NdCo9Au4 (space group I4/mcm), (001) surface plane by ML-RPBE → N adsorption energy (RPBE) 0.66 eV
TiGeO4 (space group Cmmm), Al incorporated on the Ti sublattice, in the growth that favours it most by ML-r²SCAN with HSE06 band edges (remark: further charges may be stable) → E_form (EF at midgap) 0.43 eV
C2/m Ni3Sn4 (001) on F-43m aluminum phosphide (110), fit 2 by ML-r²SCAN+rVV10 (remark: this method failed a lab check) → ideal work of separation (W_sep) 1.26 J/m2
Ac2O3 (space group Cmcm), O vacancy by ML-HSE06 (remark: further charges may be stable) → (0/+) thermodynamic transition level above the valence band edge 4.15 eV
LaB3N4 (space group P-62c) by ML-HSE06 → predicted energy gap 2.82 eV
a-Hf–Ca–Al–Si–O (13.7 at.% Hf, 9.9 at.% Ca, 8.8 at.% Al, 5.7 at.% Si and 61.9 at.% O) by ML-r²SCAN+rVV10 (remark: a learned potential made the glass) → mass density 5.40 g/cm³
amorphous Mg53Al37S10 oxide by ML-r²SCAN (remark: a learned potential made the glass) → formation energy -2.96 eV per atom
crystalline Al3Ta on amorphous ZrO2 by ML-r²SCAN (remark: a learned potential made the glass) → unrelaxed work of separation 2.33 J/m2